Machine-learning estimates, not calculations

formula  symmetry  system  theory  remark  result
theta-aluminium oxide  -  Mg–S defect pair (Mg(Al)–S(O))  ML-estimated DFT-HSE06  -  binding energy (positive if they attract) (Mg_Al(-1) + S_O(+2) → Mg_Al–S_O(+1)) 1.52 eV
hexagonal gallium(III) nitride  -  As–Y defect pair (As(Ga)–Y(Ga))  ML-estimated DFT-HSE06  -  binding energy (positive if they attract) (Fermi level at the valence band's top) 0.19 eV
h-boron nitride  P63/mmc  As–Br defect pair (As(N)–Br(N))  surrogate DFT-HSE06  shallow levels aren't counted  transition level above valence band (+1/0) 3.45 eV
monoclinic zirconium oxide  -  Ca–Si defect pair (Ca(Zr)–Si(O))  ML-predicted DFT-HSE06  shallow levels aren't counted  transition level above valence band (-2/-3) 3.84 eV
diamond cubic Si  Fd-3m  Al on Si's site next to interstitial Na  ML-estimated DFT-HSE06  -  binding energy (positive if they attract) (Fermi level at mid-gap) 0.57 eV
rutile SnO2  P42/mnm  N on O's site next to interstitial F  ML-predicted DFT-HSE06  -  binding energy (positive if they attract) (between neutral defects) 0.53 eV
beta-Ga2O3  C2/m  interstitial F next to interstitial Fe  ML-estimated DFT-HSE06  shallow levels aren't counted  transition level above valence band (+2/+1) 0.49 eV
wurtzite aluminum nitride  -  Fe–H defect pair (Fe(Al)–H(i))  ML-predicted DFT-HSE06  -  binding energy (positive if they attract) (Fe_Al(0) + H_i(+1) → Fe_Al–H_i(+1)) 0.27 eV
alpha-quartz SiO2  P3221  C on O's site next to Nb on Si's site  ML-predicted DFT-HSE06  -  binding energy (positive if they attract) (Fermi level at mid-gap) 1.6 eV
bixbyite indium sesquioxide  -  H interstitial migration, q=+1  estimated DFT-r2SCAN  -  migration barrier 0.93 eV
wurtzite beryllia  -  Zr–N defect pair (Zr(Be)–N(i))  ML-predicted DFT-HSE06  -  binding energy (positive if they attract) (Zr_Be(+2) + N_i(+1) → Zr_Be–N_i(+3)) -1.38 eV
fluorite-type calcium fluoride  -  B interstitial migration, q=+1  ML-predicted DFT-r2SCAN  -  migration barrier 0.97 eV